Output of a DFT surrogate for real and hypothetical materials (not calculations)

Formula	Symmetry	Functional	Remark	Result
Ag2SbTeSe2	Cmc21	ML-HSE06	-	predicted E_gap 0.00 eV
Sr₄MgAl₄Zn₂O₁₃	F4̄3m	ML-r2SCAN	-	bulk elastic modulus 107 GPa
In0.6875Ga0.3125As0.5Sb0.5/In0.625Ga0.375As0.5P0.5 on InP0.5625Sb0.4375(001)	-	ML-HSE06+SOC	this method failed a lab check	conduction band offset of the second layer with respect to the first layer -0.05 eV
RbGdW2O8	P-1	ML-r²SCAN+U, with HSE06's ε∞	-	static dielectric constant ε_0 11.4
SrMn7O8	P21	ML-r²SCAN+U	without LO-TO splitting	maximum zone-center phonon frequency (no LO-TO splitting) 575 cm-1
Li₄Cu₂PAsS₈	P1	ML-r2SCAN	-	E_form -0.78 eV per atom
TiSn3Pb4O12	C2/m	ML-HSE06	-	predicted E_gap 3.30 eV
Y₀.₅₂B₀.₄₈O₀.₇₁₉N₀.₅₂₁ glass	-	ML-r2SCAN	a learned potential made the glass	ε_s 14.3